# Values estimated by a neural network for known or invented materials (not first-principles results)

We ran ML-DFT (r2SCAN) on HoAgO (No. 129) and found that its interband contribution to ε2 at 5 eV is 3.7.

We ran ML-DFT (r2SCAN) on MgPtBiO6 (No. 163) and found that its vibrational contribution to the free energy at 298 K is 40 meV per atom.

When LiMnP2O7 (P21) is calculated with ML-r²SCAN+U, the energy advantage of parallel spin alignment over the best alternative arrangement is -1 meV per magnetic atom.

When BaSrCa9NiBi7 (No. 216) is calculated with ML-DFT (r2SCAN), the r²SCAN bandgap excluding SOC is 0.5 eV.

When Ba2PtTaN (No. 123) is calculated with ML-r²SCAN+rVV10, the αs (opaque sample) is 55 %.

We ran ML-hybrid DFT (HSE06) on SiH2N4O (P-1) and found that its predicted smallest direct band-gap energy Eg,dir is 6.1 eV.

When Ca2Ge3C (No. 25) is calculated with ML-DFT (r2SCAN), the lowest unscreened intraband plasma energy over electric-field directions is 3.5 eV.

We ran ML-r²SCAN+rVV10 shifted to the HSE06 gap on CsPb2Br5 (I4/mcm) and found that its n(0) is 2.2.

When Ba2WO3F4 (No. 9) is calculated with ML-DFT (r2SCAN), the Fröhlich α (electrons) is 9.

We ran ML-DFT (r2SCAN) on Cs2SO4 (No. 62) and found that its Debye temperature ΘD based on the mean phonon frequency ⟨ω⟩ is 724 K.

When Ag4ZnP12 (No. 4) is calculated with ML-r²SCAN+rVV10 and r²SCAN, the maximum shear piezoelectric coefficient d is 6 pC/N.

We ran ML-r²SCAN+rVV10 on RbZrAgS3 (No. 13) and found that its density is 4.4 g/cm^3.

When YTiRh6 (No. 225) is calculated with ML-DFT (r2SCAN), the second-order elastic constant C11 is 311 GPa.

We ran ML-r²SCAN+rVV10 on the rhombohedral Sb2Te3(0001)/monoclinic ZrSe3(001) interface and found that its shortest interatomic distance across the interface is 3.7 Å.

We ran ML-DFT (r2SCAN) on NbRh4Pt4 (No. 139) and found that its reflectivity at the dip is 65 %.

We ran ML-r²SCAN + SOC on Tl2PbSnCl6 (C2/m) and found that its spin-splitting parameter α of the conduction band is 0.000 eV Å.